Surrogate-model predictions

ML-r²SCAN+rVV10 run on Fm-3m LaMg3(110) on P21 HfZrO4(001) [ferroelectric hafnia (100)] (remark: this method failed a lab check: work of separation) finished: work of separation = 1.46 J/m²
ML-r²SCAN+rVV10 run on IrGe (011)/LiCoO₂ (0001) interface (remark: this method failed a lab check: work of separation) finished: work of separation = 0.94 J/m²
ML-r²SCAN+rVV10 run on C2/c BiVO4(11-1) on Fm-3m CaF2(111) finished: work of separation = 0.42 J/m²
ML-r²SCAN+rVV10 run on Be (10-10)/RbCl (100) interface (remark: this method failed a lab check: work of separation) finished: work of separation = 0.35 J/m²
ML-r²SCAN+rVV10 run on ScRh₃ (111)/LaGa₂ (0001) interface finished: work of separation = 3.52 J/m²
ML-r²SCAN+rVV10 run on F-43m NiMnSb(110) on Cmc21 Sr2Nb2O7(010) (remark: this method failed a lab check: work of separation) finished: work of separation = 1.34 J/m²
ML-r²SCAN+rVV10 run on Fe(110) on Ta2O5(100) (B-type pentoxide structure) (remark: this method failed a lab check: a work of adhesion's change between two substrates) finished: work of separation = 1.62 J/m²
ML-r²SCAN+rVV10 run on VIr₃ (111)/Ca (111) interface finished: work of separation = 2.96 J/m²
ML-r²SCAN+rVV10 run on PtCoO₂ (0001)/tetragonal MoO₂ (100) interface finished: work of separation = 3.42 J/m²
ML-r²SCAN+rVV10 run on NbIr (100)/V₅Si₃ (110) interface finished: work of separation = 5.29 J/m²
ML-r²SCAN+rVV10 run on Pm-3m Mg3NF3(100) on F-43m TaRuSb(110) finished: work of separation = 1.12 J/m²
ML-r²SCAN+rVV10 run on interface between Rh (001) and rutile-structured TiO₂ (100) (remark: this method failed a lab check: a work of adhesion's change between two substrates) finished: work of separation = 1.26 J/m²
ML-r²SCAN+rVV10 run on interface between Pb (111) and Ti-ended Ti₂SnC (0001) (remark: this method has passed no lab check, and failed one on pairs that react) finished: work of separation = 2.62 J/m²
ML-r²SCAN+rVV10 run on GdGaO₃ (110)/B₆O (0001) interface finished: work of separation = 3.03 J/m²
ML-r²SCAN+rVV10 run on interface between AgMg (110) and Ni₂Si (101) (remark: this method has passed no lab check, and failed one on pairs that react) finished: work of separation = 2.58 J/m²
ML-r²SCAN+rVV10 run on P4/mmm BaNb4O6(001) on Fm-3m BaS(100) (remark: this method failed a lab check: work of separation) finished: work of separation = 0.67 J/m²